Estimates, from a fitted model

Columns: ML-estimated high-frequency dielectric constant; ML-estimated energy gap [electron volts]
HfO7Rb6Si, 2.73 4.14
Ge2As2S4O, 6.4 2.38
Nd(SrO2)3, 3.66 3.89
Cr2Zn0.6Pb0.4Se4, 9.4 0.94
Cd2Hg11Te13, 12.8 0.14
HgS4Sc2, 6.8 1.68
FeMgP3Si, 14.0 0.74
O3TbTm, 3.89 5.46
EuFeLaO7Ta, 4.99 2.53
Al2I3, 4.59 3.08
Ge2B2Te4Se [R-3m], 13.8 0.99
Al0.67In0.33N, 4.73 3.53
Hg3IrI10, 5.8 1.83
O6RhScSr3, 4.36 2.72
BaLa2O7Sc2, 4.29 5.20
Dy2Se2O, 6.4 2.18